Task: estimate the ML-RPBE result for Ga4LiMg2(1 1 -1) (P2/c).
Answer: adsorption energy of N by RPBE 0.00 eV

Q: What does an ML model of the study of adsorption in HSE06+D4 (starting from r²SCAN's structures) give for CsIn2NaO4(10-17) (R-3m)?
A: The adsorption energy of CO by HSE06+D4 is -0.91 eV.

Task: estimate the ML model of the study of adsorption in HSE06 (starting from r²SCAN's structures) result for Al3C3GaHf8N(0 1 1) (P1).
Answer: adsorption energy of Cl by HSE06 -2.58 eV

Task: estimate the ML-RPBE result for Ag6Ba3CrGe3S15Tl3(0 1 0) (Pm).
Answer: adsorption energy of Cl by RPBE -0.46 eV

Q: What does an ML model of the study of adsorption in HSE06 (starting from r²SCAN's structures) give for In5IrY(1 0 3) (P4/mmm)?
A: The adsorption energy of Cl by HSE06 is -1.76 eV.

Task: estimate the ML-RPBE result for the (012) surface of FeGaBi (Pmmm).
Answer: adsorption energy of C by RPBE 3.01 eV

Task: estimate the ML model of the study of adsorption in HSE06+D4 (starting from r²SCAN+rVV10's structures) result for the (100) surface of BaZnGeS4 (Fdd2).
Answer: adsorption energy of H by HSE06+D4 0.88 eV

Q: What does ML-DFT-r2SCAN give for C5H9N3O2(0 1 1) (P21/c)?
A: The adsorption energy of O by r2SCAN is 2.48 eV.

Q: What does ML-RPBE give for FeGa2N3(1 0 1) (I4/mmm)?
A: The adsorption energy of OH by RPBE is 0.16 eV.

Q: What does ML-RPBE give for Au4CuIn20Ir5MnNa(1 0 0) (Cm)?
A: The adsorption energy of O by RPBE is 0.34 eV.

Q: What does an ML model of the study of adsorption in HSE06+D4 (starting from r²SCAN's structures) give for Lu2O4Sn(1 -1 0) (P-1)?
A: The adsorption energy of F by HSE06+D4 is -0.76 eV.

Task: estimate the ML-DFT-r2SCAN result for IrPt3(1 0 0) (P-421m).
Answer: adsorption energy of NH3 by r2SCAN -1.32 eV

Q: What does ML-DFT-r2SCAN give for P2Pt5(0 2 1) (C2/c)?
A: The adsorption energy of N by r2SCAN is 0.36 eV.

Task: estimate the ML model of the study of adsorption in HSE06 (starting from r²SCAN+rVV10's structures) result for NaP2RbZn2(01-12) (P-3m1).
Answer: adsorption energy of S by HSE06 -0.51 eV

Task: estimate the ML-RPBE result for Ni3Pd2(11-26) (R-3m).
Answer: adsorption energy of OH by RPBE 0.10 eV

Task: estimate the ML-RPBE result for Al2HfMn2(2 0 1) (P4/mbm).
Answer: adsorption energy of C by RPBE 1.43 eV

Q: What does ML-RPBE give for the (0001) surface of RuRh (R-3m)?
A: The adsorption energy of CO by RPBE is -1.53 eV.

Task: estimate the ML-DFT-r2SCAN result for PdSc3Sn3(1 1 1) (C2/m).
Answer: adsorption energy of O by r2SCAN -2.28 eV

Q: What does ML-RPBE give for Ce3Ge4Ni3(1 1 0) (I-43d)?
A: The adsorption energy of CH by RPBE is 1.30 eV.

Q: What does an ML model of the study of adsorption in HSE06+D4 (starting from r²SCAN's structures) give for Bi3Tb(10-11) (P63/mmc)?
A: The adsorption energy of N by HSE06+D4 is 0.40 eV.

Q: What does ML-RPBE give for CaCu3Pd4(1 0 2) (P4/mmm)?
A: The adsorption energy of CO by RPBE is -1.56 eV.

Q: What does an ML model of the study of adsorption in HSE06+D4 (starting from r²SCAN's structures) give for ClCsO6Ru(01-12) (R-3m)?
A: The adsorption energy of H by HSE06+D4 is -1.29 eV.

Q: What does ML-RPBE give for Cd10Ni5O18(0 1 0) (Cc)?
A: The adsorption energy of Cl by RPBE is -0.27 eV.

Task: estimate the ML model of the study of adsorption in HSE06 (starting from r²SCAN+rVV10's structures) result for the (001) surface of Ca3Al2N4 (P21/c).
Answer: adsorption energy of CO by HSE06 -1.36 eV